{"compound": "monoclinic NiSe₄", "space_group": "P2₁/c, no. 14", "method": "ML-r2SCAN", "intrinsic resistivity at 300 K [uOhm cm]": 68}
{"compound": "triclinic Mg₉Sc₂Te₄Se₆S₂", "space_group": "P1̄, no. 2", "method": "ML-r²SCANh", "ΔEf [eV per atom]": -1.52}
{"compound": "hexagonal Pd₂VGe (101̄3) surface", "space_group": "P6₃/mmc, no. 194", "method": "ML-PBEsol", "WF [eV]": 4.54}
{"compound": "V(110) on BeO(10−10) (wurtzite structure)", "method": "ML-r²SCAN+rVV10 with HSE06 band edges", "Schottky barrier to the conduction band [eV]": 4.79}
{"compound": "triclinic Au₈GeBa₁₅", "space_group": "P1, no. 1", "method": "ML-r2SCAN", "modulus of rigidity (G) [GPa]": 7.6}
{"compound": "orthorhombic Mn₄Fe₃Co₉Ge₈ (1 1 0) surface", "space_group": "Pmmm, no. 47", "method": "ML-r2SCAN", "WF [eV]": 4.53}
{"compound": "rhombohedral Cs₂PbV₆I₁₈", "space_group": "R3̄, no. 148", "method": "ML-r²SCAN+rVV10", "electron effective mass m* [mₑ]": 6.6}
{"compound": "NaBr(100)/TaB₂(101̄1) junction", "method": "ML-r²SCAN+rVV10", "remark": "this method failed a lab check", "work of separation W_sep [J/m2]": 0.47}
{"compound": "orthorhombic NdSm₂In₂Ag₄ (0 1 0) surface", "space_group": "I2₁2₁2₁, no. 24", "method": "ML-PBEsol", "WF [eV]": 3.70}
{"compound": "cubic manganese", "space_group": "Im3̄m, no. 229", "system": "isolated Hf solute atom", "method": "ML-r2SCAN", "dissolution energy from the elemental solute [eV]": 0.14}
{"compound": "cubic Mn₃Sn (2 1 0) surface", "space_group": "Pm3̄n, no. 223", "method": "ML-r2SCAN", "specific surface energy [J/m2]": 1.16}
{"compound": "amorphous (ZrO₂)₀.₇₁(Ta₂O₅)₀.₂₉", "method": "ML-r²SCAN+rVV10", "remark": "a learned potential made the glass", "Young's modulus E [GPa]": 117}